Surrogate-model predictions

surrogate HSE06 predicts that interstitial Cu next to the C_O substitutional defect in bixbyite Y2O3 has a complex binding energy, C_O(+4) + Cu_i(+1) → C_O–Cu_i(+5) of -0.32 eV. ML-r2SCAN predicts that interstitially diffusing Cu [-1] in HfO2 (space group P21/c) (monoclinic) has a migration enthalpy of 1.97 eV. surrogate HSE06 predicts that Mg on the Cu site paired with a Li interstitial in cuprite Cu2O has a complex binding energy for total charge 0 of 0.72 eV. ML-predicted HSE06 predicts that Ag on the Al site paired with N substituting for O in θ-Al2O3 has a fixed-charge binding energy (q = -3) of -1.3 eV. surrogate HSE06 gives a Mg atom occupying a Hf site paired with a Be interstitial in HfZrO4 (space group Pc) (an ordered alloy) a defect-pair binding energy for Mg_Hf(-2) + Be_i(+2) → Mg_Hf–Be_i(0) of 1.53 eV. surrogate HSE06 gives a Mn_i interstitial beside rhenium at a tungsten site in bulk 2H-WS2 a complex binding energy for total charge 0 of 0.79 eV. ML-estimated HSE06 gives the nearest-neighbour configuration of the B-on-Ca substitution and Na at an interstitial site in alpha-CaF2 (remark: shallow levels aren't counted) a E_C − ε(+3/+2) of 9.02 eV. ML-HSE06 gives Sb on Si's site next to interstitial vanadium (V, which isn't a vacancy) in diamond cubic Si (space group Fd-3m) a pair binding energy (isolated defects minus complex) for (Sb_{Si}-vanadium_{i})⁺¹ from Sb_{Si}⁺¹ + vanadium_{i}⁰ of 0.15 eV. estimated HSE06 gives a complex of a Ga atom occupying an In site and a Mo atom occupying an In site in zinc-blende InP an energy lowering upon pairing, Ga_In(0) + Mo_In(+1) → Ga_In–Mo_In(+1) of 0.01 eV. surrogate HSE06 predicts that the C interstitial immediately neighbouring Re occupying one Al site in wurtzite AlN has a charge-neutral pair binding energy of 2.48 eV. surrogate r2SCAN predicts that interstitial scandium diffusion in La2O3 (space group P-3m1) (hexagonal, charge +3) has a migration barrier of 1.4 eV. ML-r2SCAN predicts that Be interstitial with charge 0 in zinc-blende BAs has a long-range migration barrier of 1.04 eV. ML-HSE06 gives the nearest-neighbour pair of I substituting for O and Na at a site normally held by Sn in α-SnO (space group P4/nmm) a Fermi-level-dependent binding energy at mid-gap of 0.6 eV. estimated r2SCAN gives Re migration by the vacancy mechanism in SiC (space group F-43m) (3C, on Si's site, paired with a vacancy of Si, charge +1) a kinetic barrier to long-range diffusion of 5.67 eV. ML-estimated HSE06 predicts that a single Be atom replacing C next to the Be_C substitutional defect in C (space group Fd-3m) has a binding energy (positive if they attract) (Be_C(0) + Be_C(+1) → Be_C–Be_C(+1)) of 4.34 eV. ML-estimated r2SCAN gives Re interstitial with charge +2 in SrTiO3 (space group I4/mcm) (tetragonal) a long-range migration barrier of 2.42 eV. ML-HSE06 gives Re at a site normally held by Zn next to F on the O sublattice in B4 ZnO (remark: shallow levels aren't counted) a +3/+2 level relative to the VBM of 1.39 eV. surrogate HSE06 predicts that the B_Si-Li_Si pair in β-Si3N4 (remark: shallow levels aren't counted) has a E(+1/0) − E_VBM of 0.32 eV. ML-r2SCAN gives As_i in charge state +3 in GeO2 (rutile) a migration energy of 1.87 eV. surrogate HSE06 predicts that interstitial Ga and an extra C atom between lattice sites side by side in wurtzite GaN (space group P63mc) (remark: shallow levels aren't counted) has a 0/-1 transition level relative to the CBM (downward) of 0.01 eV. ML-HSE06 gives the W_Ga substitutional defect in the first coordination shell of one In atom in place of a host Ga atom in zinc-blende GaAs a E_B (neutral) of 0.05 eV. ML-estimated HSE06 predicts that a complex of the Sn-on-Sc substitution and Al substituting for Sc at nearest-neighbour separation in bixbyite Sc2O3 has a binding energy of the complex formed via Al_Sc(0) + Sn_Sc(-1) → Al_Sc–Sn_Sc(-1) of 0.22 eV. ML-HSE06 gives W substituting for Mo next to an extra, interstitial Li atom in bulk 2H-MoS2 a binding energy, neutral complex from neutral partners of -0.13 eV. surrogate HSE06 gives W on the Zr site beside Nb replacing a Zr atom in monoclinic ZrO2 (remark: shallow levels aren't counted) a +1/0 level relative to the VBM of 3.78 eV.